Estimated by a model fitted to DFT

With ML-estimated r²SCAN+rVV10, we obtain for LiBr(110) grown on ZnO(11-20) a work of separation of 0.57 J/m².
With ML-estimated r²SCAN+rVV10, we obtain for Ca(001) on MgF2(110) (rutile structure) (remark: this method failed a lab check: a work of adhesion's change between two substrates) a work of separation of 0.64 J/m².
Calculations on NdS2(100) grown on NaCl(100) with ML-estimated r²SCAN+rVV10 yield a work of separation of 0.71 J/m².
Calculations on TiH2(101) grown on Zn2PN3(100) with ML-estimated r²SCAN+rVV10 (remark: this method failed a lab check: work of separation) yield a work of separation of 1.53 J/m².
Calculations on Ti5Se4(100) grown on Ta3Al2C(100) with ML-estimated r²SCAN+rVV10 yield a work of separation of 1.85 J/m².
Calculations on P63/mmc Mg(10-11) on R-3m CaGa2As2(11-20) with ML-estimated r²SCAN+rVV10 (remark: this method failed a lab check: work of separation) yield a work of separation of 1.24 J/m².
Calculations on Ta(100) grown on Zr2InN(0001) with ML-estimated r²SCAN+rVV10 yield a work of separation of 3.56 J/m².
With ML-estimated r²SCAN+rVV10, we obtain for FeB(110) grown on tetragonal BaTiO3(100) (remark: this method failed a lab check: work of separation) a work of separation of 1.52 J/m².
Calculations on LaPd3(100) grown on Pr2O2Se(0001) with ML-estimated r²SCAN+rVV10 (remark: this method failed a lab check: work of separation) yield a work of separation of 1.42 J/m².
With ML-estimated r²SCAN+rVV10, we obtain for I4/mmm La2BiO2(103) on R-3m CdCN2(11-20) (remark: this method failed a lab check: work of separation) a work of separation of 0.96 J/m².
Calculations on ScGe(001) grown on PtTe(0001) with ML-estimated r²SCAN+rVV10 yield a work of separation of 1.09 J/m².
Calculations on CuBSe2(101) grown on Cu2CdGeS4(010) with ML-estimated r²SCAN+rVV10 yield a work of separation of 0.46 J/m².
With ML-estimated r²SCAN+rVV10, we obtain for Fe3Al2Si4(001) grown on Na2PtO2(011) (remark: this method failed a lab check: work of separation) a work of separation of 1.2 J/m².
Calculations on ZnIn2Te4(100) grown on CaO(100) with ML-estimated r²SCAN+rVV10 yield a work of separation of 0.27 J/m².
With ML-estimated r²SCAN+rVV10, we obtain for LaCuO2(11-20) grown on tetragonal GeO2(100) a work of separation of 0.58 J/m².
With ML-estimated r²SCAN+rVV10, we obtain for TaN(10-11) [P-62m] grown on Ir(110) a work of separation of 4.28 J/m².
Calculations on ZnAl2O4(111) grown on trigonal GeO2(10-10) with ML-estimated r²SCAN+rVV10 yield a work of separation of 2.39 J/m².
Calculations on Er(0001) grown on Au(111) with ML-estimated r²SCAN+rVV10 yield a work of separation of 3.63 J/m².
Calculations on MnAs(10-10) grown on Mo(100) with ML-estimated r²SCAN+rVV10 yield a work of separation of 3.25 J/m².
Calculations on a Na(110) coating on ZnGa2O4(001) with ML-estimated r²SCAN+rVV10 (remark: this method failed a lab check: a work of adhesion's change between two substrates) yield a work of separation of 1.26 J/m².
Calculations on Cd(0001) grown on CuAlSe2(110) with ML-estimated r²SCAN+rVV10 (remark: this method failed a lab check: work of separation) yield a work of separation of 0.46 J/m².
With ML-estimated r²SCAN+rVV10, we obtain for Au(111) grown on PtGeSe(010) (remark: this method failed a lab check: work of separation) a work of separation of 1.11 J/m².
Calculations on UO3(100) grown on NaBr(100) with ML-estimated r²SCAN+rVV10 yield a work of separation of 0.37 J/m².
Calculations on Mo3Te4(10-11) grown on Ti2AlN(0001) with ML-estimated r²SCAN+rVV10 yield a work of separation of 2.49 J/m².
With ML-estimated r²SCAN+rVV10, we obtain for Lu(0001) grown on CsHgF3(110) (remark: this method failed a lab check: work of separation) a work of separation of 4.82 J/m².
With ML-estimated r²SCAN+rVV10, we obtain for Mo2GaC(0001) grown on LaMg3(111) a work of separation of 3.38 J/m².
With ML-estimated r²SCAN+rVV10, we obtain for ThN(110) grown on YF3(010) (remark: this method failed a lab check: work of separation) a work of separation of 0.85 J/m².
With ML-estimated r²SCAN+rVV10, we obtain for a Mg(0001) coating on S-terminated Ti2SC(0001) (remark: this method has passed no lab check, and failed one on pairs that react) a work of separation of 1.86 J/m².
With ML-estimated r²SCAN+rVV10, we obtain for tetragonal MoO2(101) grown on SiO2(101) [I-42d] (remark: this method failed a lab check: work of separation) a work of separation of 2.79 J/m².
Calculations on Pm-3m TmMg(100) on Fd-3m LaRu2(110) with ML-estimated r²SCAN+rVV10 yield a work of separation of 3.52 J/m².
Calculations on P63/mmc Ti3SiC2(0001) on Cmcm YGe(001) with ML-estimated r²SCAN+rVV10 yield a work of separation of 2.64 J/m².
Calculations on CuPd(110) on Pd-ended PdCoO2(0001) (delafossite structure) with ML-estimated r²SCAN+rVV10 (remark: this method has passed no lab check, and failed one on pairs that react) yield a work of separation of 4.18 J/m².